{"compound": "(0001) Ge2InS6 surface", "space_group": "P6_3/mcm", "method": "ML-DFT-PBEsol", "electron work function [eV]": 6.42}
{"compound": "Ca14Mg2In8Cu3Sn7", "space_group": "R-3m", "method": "ML-DFT-r2SCAN", "resistivity ρ at 300 K [μΩ-cm]": 61}
{"compound": "Ra3MnN3", "space_group": "P63/m", "system": "(0001) surface", "method": "ML-DFT-r2SCAN", "electron work function [eV]": 2.35}
{"compound": "LiGeTe2", "space_group": "R-3m", "method": "ML-r2SCAN+rVV10", "enthalpy of formation [eV/atom]": -0.42}